Estimates, from a fitted model

For each compound: ML-estimated Vickers hardness [gigapascals]; ML-estimated highest phonon frequency ω_max [cm⁻¹]; ML-estimated thermal conductivity [W/m·K]
Sn3MgHf6B2C5: 7.9 762 29
Hg2Ni2NbCo (R3m): 4.35 286 21
GaH10Rh5: 4.53 1309 22
ZrNbVMoW: 6.0 304 26
YbCuGe2 (Cmcm): 3.65 248 17
CuLuBaS3: 2.99 294 1.4
Cs2SiP2S6 (P-3): 1.18 653 0.8
B7Ni2: 23.8 1027 39